Estimates, from a fitted model

# ML-estimated band gap [electron-volts]; ML-estimated thermal conductivity [W/(cm K)]; ML-estimated enthalpy of formation [eV/atom]; ML-estimated melting point [K]; ML-estimated bulk modulus [GPa]
CsEuSO | 2.18, 0.0183, -2.3, 1467, 43.7
NaEu2.97Al0.03O4 | 1.68, 0.0262, -3.0, 2021, 101
Eu3AsSe4Cl | 1.68, 0.0091, -1.7, 1288, 38.4
Zn2KBO3F2 | 6.00, 0.0268, -2.5, 1128, 34.6
Sr3As2Se4O16 | 4.52, 0.0156, -1.8, 1143, 53
SnAl2Ag2Se6 | 1.80, 0.0056, -0.64, 1072, 35.2
K3Gd2Cl9 | 5.56, 0.0111, -2.5, 899, 23.0
Cs8NaSn2HS9 | 2.84, 0.00394, -1.2, 911, 16.2
PbO0.08Se0.92 | 0.28, 0.0136, -0.52, 1281, 52
Al0.67In0.33P0.75Sb0.25 | 1.83, 0.081, -0.47, 1457, 73
MgPb3Sb2O9 | 3.30, 0.0177, -1.7, 1386, 104
IrK2O3 [C2/m, monoclinic] | 0.40, 0.0248, -1.4, 1186, 60
CdBi4S6.95Se0.05 | 1.08, 0.0076, -0.38, 1079, 46.2
HfSrSe3 | 1.51, 0.0096, -1.8, 1678, 62
W4La3O16F | 4.12, 0.0182, -2.9, 1593, 95
SrSe4O9 | 4.32, 0.0120, -1.3, 773, 34.7